{"compound": "CdTcS4Br", "space_group": "C2/m, #12", "method": "ML-r2SCAN", "r2SCAN gap without the coupling [eV]": 0.93}
{"compound": "Rb2(NH3)2C2", "space_group": "C2/m, #12", "method": "ML-r2SCAN", "r2SCAN gap without the coupling [eV]": 4.20}
{"compound": "Al4GaBi3S12", "space_group": "C2/c, #15", "method": "ML-r2SCAN", "r2SCAN gap without the coupling [eV]": 2.15}
{"compound": "SrMg2SbN", "space_group": "P-6", "method": "ML-r2SCAN", "r2SCAN gap without the coupling [eV]": 1.09}
{"compound": "Hg4Gd2O7", "space_group": "Pnma", "method": "ML-r2SCAN", "r2SCAN gap without the coupling [eV]": 1.90}
{"compound": "NaSrBr2Cl", "space_group": "Cmcm, #63", "method": "ML-r2SCAN", "r2SCAN gap without the coupling [eV]": 5.09}
{"compound": "PrVO4", "space_group": "P21/c", "method": "ML-r2SCAN", "remark": "4f levels left out", "r2SCAN gap without the coupling [eV]": 3.92}
{"compound": "Ca2HfS4", "space_group": "Cmmm, #65", "method": "ML-r2SCAN", "r2SCAN gap without the coupling [eV]": 2.07}